Estimates, from a fitted model

# ML-estimated band gap energy [eV]; ML-estimated bulk modulus [GPa]; ML-estimated volume per atom [Å³]; ML-estimated ΔH_f [eV/atom]
K2La0.6Y1.4Sb2Se9 | 1.4, 28.1, 28.8, -1.14
Mg0.8Zn1.2SiH2O5 | 5.8, 74, 11.10, -2.25
CuGaS0.9Se1.1 | 2.0, 79, 20.3, -0.65
N2H8IrF6 | 3.8, 26.5, 8.52, -1.20
In1.1Au0.9Se2.8 | 1.2, 30.1, 25.6, -0.36
calcium arsenide (Ca3As2) | 1.6, 44.5, 28.2, -1.28
Sr1.99Mg0.01NiWO6 | 3.2, 154, 12.20, -2.62
Ir0.67O0.04S1.96 | 1.5, 121, 16.60, -0.46